| crystal | theory | remark | result |
|---|---|---|---|
| RbErS₂(101̄4) covered by ZnSb(001) | ML-r2SCAN+rVV10 | this method failed a lab check | work of separation 0.4 J/m^2 |
| a-InYO₃/GaAs heterojunction | ML-r2SCAN with hybrid band edges | a learned potential made the glass; this method failed a lab check | electron injection barrier -0.1 eV |
| AgIn₅Se₈(001)/CaGeN₂(100) heterostructure | ML-r2SCAN+rVV10 with HSE06 band edges | - | VBM of AgIn₅Se₈ relative to CaGeN₂ 0.4 eV |
| InSe(0001) [P6₃/mmc] covered by HfRu(110) | ML-r2SCAN+rVV10 | this method failed a lab check | work of separation 1.6 J/m^2 |